Surrogate-model predictions for real and hypothetical materials.

We ran ML-r2SCAN+rVV10 with HSE06 band edges on the fluorite-structured CdF₂(110)/Ni(111) interface and found that its n-type SBH is 0.74 eV. When a (150) slab of AgZr (Cmcm) is calculated with ML-DFT (r2SCAN), the E_vac − E_F is 3.93 eV. When the 1L BiOBr/Ti₂CCl₂ interface is calculated with ML-r2SCAN+rVV10 with HSE06 band edges (remark: this method failed a lab check), the n-type SBH is -0.09 eV. We ran ML-DFT (r2SCAN) on largely disordered CdZr on amorphous HfO2 (remark: a learned potential made the glass) and found that its unrelaxed interfacial separation energy per unit area is 2.82 J m-2. When a (211) slab of Ag₂PrSi (Fddd) is calculated with ML-DFT (r2SCAN), the E_vac − E_F is 3.69 eV. We ran ML-r2SCAN+rVV10 on a (001) slab of Sr₃Te₂S (Immm) and found that its surface energy per unit area is 0.50 J m-2. When the (20-1) surface of MnTa5N3 (Cm) is calculated with ML-DFT (r2SCAN), the E_vac − E_F is 4.05 eV. When a Cd antisite on the Cu site in CdCu₂SiTe₄ (I4̄2m) (optimal growth conditions for forming the defect) is calculated with ML-r2SCAN+rVV10 with HSE06 band edges (remark: further charges may be stable), the defect formation energy at mid-gap is 0.71 eV.